Surrogate-model predictions

Within ML-estimated r2SCAN+rVV10, the cubic Li2Se(110)/tetragonal CuInSe2(110) interface is found to have a work of separation per unit area of 0.99 J/m^2.
Within ML-estimated r2SCAN+rVV10, Rh(111) on AlF3(10−10) (rhombohedral trifluoride structure) (remark: this method failed a lab check: a work of adhesion's change between two substrates) is found to have an interface separation energy of 0.25 J/m^2.
Within ML-estimated r2SCAN+rVV10, the fcc Pd(111)/hexagonal WC(10-10) interface is found to have a work of separation per unit area of 4.35 J/m^2.
Within ML-estimated r2SCAN+rVV10, the fcc Pd(111)/HfO2(001) (Pbca) interface (remark: this method failed a lab check: work of separation) is found to have a work of separation per unit area of 1.43 J/m^2.
Within ML-estimated r2SCAN+rVV10, the tetragonal FePt(100)/β-NaN3(01-12) interface (remark: this method failed a lab check: work of separation) is found to have a work of separation per unit area of 1.5 J/m^2.
Within ML-estimated r2SCAN+rVV10, the cubic Ir(111)/marcasite-type CuSe2(010) interface is found to have a work of separation per unit area of 2.19 J/m^2.
Within ML-estimated r2SCAN+rVV10, the rhombohedral YOF(0001)/trigonal CaMg2As2(0001) interface is found to have a work of separation per unit area of 0.45 J/m^2.
Within ML-estimated r2SCAN+rVV10, Fm-3m RbI(100) on Pnma SrHfO3(010) is found to have a work of separation per unit area of 0.47 J/m^2.
the TiSi2(001) (Cmcm)/cubic Ge(111) interface was studied in ML-estimated r2SCAN+rVV10 (remark: this method failed a lab check: work of separation), where its work of separation per unit area equals 1.84 J/m^2.
the kagome CoSn(0001)/hexagonal LaZn5(11-21) interface was studied in ML-estimated r2SCAN+rVV10, where its work of separation per unit area equals 3.06 J/m^2.
Within ML-estimated r2SCAN+rVV10, the cubic Mo3Si(100)/cubic V3Ge(111) interface is found to have a work of separation per unit area of 4.8 J/m^2.
Within ML-estimated r2SCAN+rVV10, Ba(110) deposited on MnP-structured PdSi(111) (remark: this method has passed no lab check, and failed one on pairs that react) is found to have an interface separation energy of 2.12 J/m^2.